Machine-learning estimates, not calculations

When a rhombohedral ZnGeO3(0001)/hexagonal CdSe(0001)B stack is calculated with surrogate r2SCAN+rVV10, the work of separation is 0.78 J m-2. We ran surrogate r2SCAN+rVV10 on Pnma SrNbO3(010) on Pnma SrZrO3(101) (remark: this method failed a lab check: work of separation) and found that its work of separation is 2.9 J m-2. When a cubic CsAu(110)/trigonal Ba3MgNb2O9(11-20) stack is calculated with surrogate r2SCAN+rVV10, the work of separation is 0.8 J m-2. When a cubic TbZn(100)/tetragonal Co2B(110) stack is calculated with surrogate r2SCAN+rVV10, the work of separation is 4.19 J m-2. We ran surrogate r2SCAN+rVV10 on a tetragonal Pb2ZrTiO6(110) [perovskite (100)]/tetragonal ThOS(001) stack and found that its work of separation is 0.98 J m-2. We ran surrogate r2SCAN+rVV10 on a tetragonal TaP(001)/tetragonal NbAs(101) stack and found that its work of separation is 4.21 J m-2. When P6/mmm TaB2(10-12) on Fd-3m Ag2MoO4(110) is calculated with surrogate r2SCAN+rVV10 (remark: this method failed a lab check: work of separation), the work of separation is 2.78 J m-2. We ran surrogate r2SCAN+rVV10 on a tetragonal ZrH2(101)/cubic Ag(110) stack and found that its work of separation is 1.97 J m-2. When I41/amd WB(001) on I4/mcm CoSn2(101) is calculated with surrogate r2SCAN+rVV10, the work of separation is 2.38 J m-2. We ran surrogate r2SCAN+rVV10 on a cubic Na2Se(111)/orthorhombic RuAl2(101) stack and found that its work of separation is 0.54 J m-2. When a tetragonal MgF2(110)/tetragonal CdSiAs2(101) stack is calculated with surrogate r2SCAN+rVV10, the work of separation is 0.37 J m-2. When Cd(0001) on Ti-ended Ti2GaC(0001) (211 MAX structure) is calculated with surrogate r2SCAN+rVV10 (remark: this method has passed no lab check, and failed one on pairs that react), the work of separation is 3.12 J m-2.